ZnSe(110) (F-43m) on SrN2O6(100) (Pa-3) was studied in ML-r2SCAN+rVV10 (remark: this method failed a lab check), where its work of separation equals 0.25 J/m².
monolayer WSSe (S side down) in contact with Ir(100) was studied in ML-r2SCAN+rVV10 with HSE06 band edges (remark: this method failed a lab check), where its electron barrier equals 0.80 eV.
The (120) surface of Zr6Ga3Si [Amm2] was studied in ML-r2SCAN, where its work function equals 3.91 eV.
Within ML-r2SCAN, Ga2Mn2Cr3 [R-3m, No. 166] is found to have a shear modulus of 55 GPa.